Values estimated by a neural network for possibly hypothetical materials.

NiPdSe2Si2 (P-4m2), neutral Ni vacancy, Ni-rich
functional: ML-r2SCAN
defect formation energy: 1.9 eV

Al3 As3 Ge2 (R3m)
functional: ML-HSE06 with spin-orbit coupling where it matters, averaged at 300 K, over all directions
HSE06 mean hole effective mass mh*: 0.4 m_0

amorphous Si44B35P21 oxynitride with 12% N
functional: ML-r2SCAN+rVV10
remark: a learned potential made the glass
Young's modulus: 59 GPa

Na2AcTcN4 (Pmn21), at 300 K
functional: ML-r2SCAN
isotopically pure lattice thermal conductivity: 4 W/(m·K)

La2Zr2O7 (Fd-3m)
functional: ML-r2SCAN
valence-band hole effective mass: 1.9 m_0

Fe1 Ge3 Ir4 Y2(111) surface (P-4m2)
functional: ML-r2SCAN
E_vac − EF: 4.2 eV

NbN(100) contact to monolayer ZrSe₂
functional: ML-r2SCAN+rVV10
unrelaxed work of separation W_sep: 1.4 J m⁻²

junction between CdSe and Hg₀.₀₆₂₅Cd₀.₉₃₇₅S₀.₂₅Se₀.₇₅ grown on Zn₀.₃₇₅Cd₀.₆₂₅Se(001)
functional: ML-HSE06 + SOC
remark: this method failed a lab check
conduction band offset Ec(Hg₀.₀₆₂₅Cd₀.₉₃₇₅S₀.₂₅Se₀.₇₅) − Ec(CdSe): -0.1 eV

RuAl(110)/Si-terminated W5Si3-type Mo₅Si₃(110)
functional: ML-r2SCAN+rVV10
remark: this method failed a lab check
ideal work of separation (W_sep): 3.9 J m⁻²

In1 O20 Ru4 Sr10 (P-43n)
functional: ML-r2SCAN
incompressibility: 123 GPa

Bi2 Mg1 Pd2 Zr1 (I-42d)
functional: ML-r2SCAN
incompressibility: 93 GPa

Ta(110)/X2 oxyorthosilicate-type Y₂SiO₅(−111)
functional: ML-r2SCAN+rVV10
remark: this method failed a lab check
ideal work of separation (W_sep): 1.6 J m⁻²

Sb1 Sc1 Te3 (Pnma), scandium vacancy (VSc), under the most favorable growth conditions for the defect
functional: ML-r2SCAN+rVV10 with HSE06 band edges
remark: further charges may be stable
E_form (EF at midgap): 0.9 eV

B2 HoRh(110)/orthorhombic CaCl₂(100) contact
functional: ML-r2SCAN+rVV10 with HSE06 band edges
remark: this method failed a lab check; 4f levels left out
barrier height ΦBn: 2.2 eV

NbPtSi on Si(110), with segregated O
functional: ML-r2SCAN with HSE06 band edges
remark: this method failed a lab check
barrier height ΦBn: 0.6 eV

Cl1 Ga1 Te1 (Pnnm), silicon substitutional on gallium (SiGa)
functional: an ML model of the study of a defect (r2SCAN+rVV10, against HSE06's band edges, with one trapped carrier's self-interaction removed)
remark: further charges may be stable
defect formation energy at mid-gap under the most favorable growth conditions: 1.0 eV